Machine-learning estimates, not calculations

At the surrogate HSE06 level, a pair made of a Ga atom occupying an Al lattice site and a P atom occupying a N lattice site ($\mathrm{Ga_{Al}}$–$\mathrm{P_{N}}$) in aluminium nitride (remark: shallow levels aren't counted) shows a transition level above valence band (+3/+2) of 0.25 eV.
According to ML-HSE06, a pair made of an O vacancy defect and a K interstitial defect ($\mathrm{v_{O}}$–$\mathrm{K_{i}}$) in alpha-quartz silicon(IV) oxide (space group P3$_{2}$21) (remark: shallow levels aren't counted) has a transition level above valence band (+1/0) of 6.05 eV.
At the ML-estimated HSE06 level, a pair made of an Ag atom occupying a Hf lattice site and a Sr atom occupying a Hf lattice site ($\mathrm{Ag_{Hf}}$–$\mathrm{Sr_{Hf}}$) in monoclinic hafnium(IV) oxide (remark: shallow levels aren't counted) shows a transition level above valence band (0/-1) of 0.79 eV.
According to ML-predicted HSE06, a pair made of Au on a lattice site and Ta on a lattice site ($\mathrm{Au_{Si}}$–$\mathrm{Ta_{Si}}$) in elemental silicon (remark: shallow levels aren't counted) has a transition level above valence band (0/-1) of 0.75 eV.
At the surrogate HSE06 level, a pair made of a Cu interstitial defect and a Mn interstitial defect ($\mathrm{Cu_{i}}$–$\mathrm{Mn_{i}}$) in m-zirconium(IV) oxide (remark: shallow levels aren't counted) shows a transition level above valence band (+6/+5) of 1.04 eV.
According to ML-estimated HSE06, a pair made of a Be atom occupying an Al lattice site and a S atom occupying an O lattice site ($\mathrm{Be_{Al}}$–$\mathrm{S_{O}}$) in sapphire (aluminum(III) oxide) (remark: shallow levels aren't counted) has a transition level above valence band (+1/0) of 2.25 eV.